Compound & Theory & Remark & Electron barrier height [eV] \\
\hline
film of Ag$_3$Sn on Si(100) & ML-r2SCAN with HSE06 band edges & this method failed a lab check & 0.59 \\